These calculated values have been blurred a little, so none is exact

approximate HSE06 hybrid DFT gives Si at the Hf position neighboring N at the O position (Si<sub>Hf</sub>–N<sub>O</sub>) in ferroelectric orthorhombic hafnium oxide a complex binding energy (positive if bound) for N<sub>O</sub><sup>1-</sup> + Si<sub>Hf</sub><sup>0</sup> -> (N<sub>O</sub>–Si<sub>Hf</sub>)<sup>1-</sup> of 0 eV.
approximate HSE06 hybrid DFT gives Cl at the C position neighboring Al at the Si position (Cl<sub>C</sub>–Al<sub>Si</sub>) in 4H-silicon carbide an E<sub>c</sub> − ε(2+/1+) of 1.02 eV.
approximate HSE06 hybrid DFT predicts that a H interstitial neighboring F at the O position (H<sub>i</sub>–F<sub>O</sub>) in HfZrO<sub>4</sub> (HZO) (Pc, No. 7) (an ordered alloy) has an E<sub>c</sub> − ε(0/2-) of 0.44 eV.
approximate HSE06 hybrid DFT gives Cd at the Ga position neighboring C at the N position (Cd<sub>Ga</sub>–C<sub>N</sub>) in wurtzite gallium nitride a complex binding energy (positive if bound) for C<sub>N</sub><sup>1-</sup> + Cd<sub>Ga</sub><sup>1-</sup> -> (C<sub>N</sub>–Cd<sub>Ga</sub>)<sup>2-</sup> of -0.77 eV.
approximate HSE06 hybrid DFT predicts that a substitutional C dopant neighboring a substitutional Au dopant (C<sub>Si</sub>–Au<sub>Si</sub>) in diamond cubic silicon has a complex binding energy (positive if bound) for Au<sub>Si</sub><sup>1+</sup> + C<sub>Si</sub><sup>0</sup> -> (Au<sub>Si</sub>–C<sub>Si</sub>)<sup>1+</sup> of 0.61 eV.
approximate HSE06 hybrid DFT gives Zr at the Al position neighboring Ti at the Al position (Zr<sub>Al</sub>–Ti<sub>Al</sub>) in alpha-alumina a complex binding energy (positive if bound) for Ti<sub>Al</sub><sup>1+</sup> + Zr<sub>Al</sub><sup>1+</sup> -> (Ti<sub>Al</sub>–Zr<sub>Al</sub>)<sup>2+</sup> of -0.12 eV.